Estimates, from a fitted model

# ML-estimated energy gap [eV]; ML-estimated average volume per atom [Å³/atom]; ML-estimated formation enthalpy per atom [eV/atom]; ML-estimated elastic modulus [GPa]
CsPbBr₂.₄₈Cl₀.₅₂, 2.5 38.2 -1.47 19.8
BiO₃Rh, 1.0 12.34 -1.12 158
Mn₀.₇₁Zn₀.₂₉SiN₂, 3.7 10.85 -1.02 241
Br0.92I0.08, 1.9 34.0 -0.08 13.1
CdDy₂O₄, 3.9 14.87 -3.15 136
As₂HfSe₆, 1.1 25.4 -0.56 34.1
Sb₂Se₂.₇S₀.₃, 1.2 26.8 -0.26 35.2
Rb0.04Cs0.96Cl, 8.1 35.9 -2.30 23.4
V₀.₀₀₀₈Sn₀.₉₆Mo₀.₀₃Co₀.₀₀₉₂O₂, 3.7 11.83 -1.98 253
Ba2CuCl2O2, 2.1 20.1 -2.42 76
Cs₂GeTe₃, 1.4 44.2 -0.80 14.6
Li₃Se₄V, 1.8 25.7 -1.03 14.8
Na2SiSO6, 7.0 11.59 -2.31 88
GaBi0.1Sb0.9, 0.44 28.8 -0.19 76
CSn, 1.6 15.80 0.49 226
Ir₀.₉₁Se₁.₉₄S₀.₀₆, 0.8 19.26 -0.40 119
BaBrGeSe, 1.7 31.1 -1.52 39.5
DyIn2.9Ga0.1S6, 1.4 22.0 -1.14 73
Li2Se0.25S0.75 [Fm-3m], 4.0 16.02 -1.51 73
Rb₀.₀₄Cs₁.₉₆Cd₃B₁₆O₂₈, 4.7 11.74 -2.54 86
O₄PdSr₂, 1.3 14.03 -2.14 146
RbYSn₀.₂Ge₀.₈S₄, 3.0 26.3 -1.47 37.5
TlAg₁.₈Cu₀.₂TeS₆, 1.6 24.0 -0.12 29.6
Ca2Sb2S4.94Se0.06, 1.8 24.9 -1.22 47.8
C6Br3.95Cl0.05O2, 2.3 19.02 -0.12 13.5
Cu₆Ge₆K₁₂O₂₄, 2.6 15.90 -1.74 58
Cl₄Se₂Sr₃Zn, 3.8 26.6 -2.30 52
CdS₀.₉₇O₀.₀₃, 2.4 24.7 -0.78 47.1
SrZnS₀.₉₆Br₀.₀₄O, 3.5 19.16 -2.12 87
Si0.75C0.25, 1.1 14.34 0.00 232
CdSiTe₃, 1.3 30.6 -0.31 36.5
CuFeMo₃O₈ [No. 186], 0.9 11.06 -1.81 155